* a-Si84N9H7 (at.%, mass density 2.191 g cm⁻³): ML-r2SCAN+rVV10 (remark: a learned potential made the glass; the potential biases the coordination) mean coordination 3.9
* Ir52Ta48 amorphous alloy: ML-r2SCAN meta-GGA (remark: a learned potential made the glass) mean coordination 12.1